Surrogate-model predictions

1. MAX-phase V2GaC(10-10)/cubic ScNiBi(110): ML-predicted r²SCAN+rVV10 (remark: this method failed a lab check: work of separation) work of interfacial separation 1.65 J m⁻²
2. D03 LaMg3(110)/orthorhombic BaPd(010): ML-predicted r²SCAN+rVV10 work of interfacial separation 1.02 J m⁻²
3. hexagonal HfB2(0001)/cubic Ir(111): ML-predicted r²SCAN+rVV10 work of interfacial separation 6.34 J m⁻²
4. CoAl(110) on YAlO3(100) (orthorhombic perovskite structure): ML-predicted r²SCAN+rVV10 (remark: this method failed a lab check: a work of adhesion's change between two substrates) work of separation (WoS) 1.5 J m⁻²
5. hexagonal C(0001)/tetragonal TiAlN2(001) [rock salt (100)]: ML-predicted r²SCAN+rVV10 work of interfacial separation 0.71 J m⁻²
6. monoclinic TaTe2(20-1)/orthorhombic Pd3B(010): ML-predicted r²SCAN+rVV10 work of interfacial separation 1.41 J m⁻²
7. tetragonal TiAl(001)/tetragonal Ba3SiO5(001): ML-predicted r²SCAN+rVV10 (remark: this method failed a lab check: work of separation) work of interfacial separation 1.46 J m⁻²
8. R-3m B13C2(01-12) on Im-3m W(110): ML-predicted r²SCAN+rVV10 work of interfacial separation 5.26 J m⁻²
9. Fd-3m PrMg2(110) on P6/mmm TaB2(10-11): ML-predicted r²SCAN+rVV10 work of interfacial separation 2.73 J m⁻²
10. cubic YPd3(100)/tetragonal Pb2ZrTiO6(110) [perovskite (100)]: ML-predicted r²SCAN+rVV10 (remark: this method failed a lab check: work of separation) work of interfacial separation 2.6 J m⁻²
11. YOF(0001) covered by Zr(0001): ML-predicted r²SCAN+rVV10 (remark: this method failed a lab check: a work of adhesion's change between two substrates) work of separation (WoS) 0.84 J m⁻²
12. cubic LaRh2(110)/tetragonal MgF2(100): ML-predicted r²SCAN+rVV10 (remark: this method failed a lab check: work of separation) work of interfacial separation 0.88 J m⁻²
13. C2/c SrGa4O7(100) on R-3m Ba3P2O8(0001): ML-predicted r²SCAN+rVV10 work of interfacial separation 1.4 J m⁻²
14. B2 YAg(100)/hexagonal LiO(11-20): ML-predicted r²SCAN+rVV10 (remark: this method failed a lab check: work of separation) work of interfacial separation 6.77 J m⁻²
15. cubic Fe(110)/monoclinic Ta2O5(111): ML-predicted r²SCAN+rVV10 (remark: this method failed a lab check: work of separation) work of interfacial separation 1.5 J m⁻²
16. tetragonal NiSi3P4(100)/rhombohedral CaCO3(10-14): ML-predicted r²SCAN+rVV10 work of interfacial separation 0.28 J m⁻²
17. Ti5Si3(10−10) covered by RuAl(110): ML-predicted r²SCAN+rVV10 (remark: this method has passed no lab check, and failed one on pairs that react) work of separation (WoS) 4.9 J m⁻²
18. I41md NbP(001) on I4/mmm In(101): ML-predicted r²SCAN+rVV10 work of interfacial separation 2.85 J m⁻²
19. Cmcm YSi(010) on P63/mmc ZrNi3(10-10): ML-predicted r²SCAN+rVV10 work of interfacial separation 3.29 J m⁻²
20. AlB2-type YSi2(10-10)/bcc Li(100): ML-predicted r²SCAN+rVV10 work of interfacial separation 1.65 J m⁻²
21. ThO2(110) covered by La(111): ML-predicted r²SCAN+rVV10 (remark: this method failed a lab check: a work of adhesion's change between two substrates) work of separation (WoS) 1.46 J m⁻²
22. tetragonal Hf5Te4(110)/orthorhombic MoO3(100): ML-predicted r²SCAN+rVV10 (remark: this method failed a lab check: work of separation) work of interfacial separation 1.4 J m⁻²
23. FeB-type ZrGe(010)/hexagonal Ti2AlC(0001): ML-predicted r²SCAN+rVV10 work of interfacial separation 3.46 J m⁻²
24. Ca-terminated CaZrO3(010) covered by CuAu(101): ML-predicted r²SCAN+rVV10 (remark: this method failed a lab check: a work of adhesion's change between two substrates) work of separation (WoS) 1.02 J m⁻²